amorphous Ge23Se66Te11 / ML-r²SCAN with HSE06's shift (remark: a learned potential made the glass; this method failed a lab check) / predicted Tauc optical gap 1.50 eV
amorphous Bi2O3-TiO2-PbO (molar ratio 26.6:50.6:22.8) / ML-r²SCAN with HSE06's shift (remark: a learned potential made the glass; this method failed a lab check) / predicted Tauc optical gap 3.47 eV
amorphous La65Si28Zr7 oxide / ML-r²SCAN with HSE06's shift (remark: a learned potential made the glass; this method failed a lab check) / predicted Tauc optical gap 5.56 eV
amorphous La2O3-B2O3-PbO-TiO2 (molar ratio 43.2:16.8:20.8:19.2) / ML-r²SCAN with HSE06's shift (remark: a learned potential made the glass; this method failed a lab check) / predicted Tauc optical gap 3.90 eV
amorphous Al74La26 oxynitride with 20% N / ML-r²SCAN with HSE06's shift (remark: a learned potential made the glass; this method failed a lab check) / predicted Tauc optical gap 4.66 eV
amorphous Al2O3-WO3 (molar ratio 40.8:59.2) / ML-r²SCAN with HSE06's shift (remark: a learned potential made the glass; this method failed a lab check) / predicted Tauc optical gap 4.32 eV
amorphous P47Se20Ga17Te16 / ML-r²SCAN with HSE06's shift (remark: a learned potential made the glass; this method failed a lab check) / predicted Tauc optical gap 1.06 eV
amorphous Ge30N21Ga3Te46 / ML-r²SCAN with HSE06's shift (remark: a learned potential made the glass; this method failed a lab check) / predicted Tauc optical gap 0.79 eV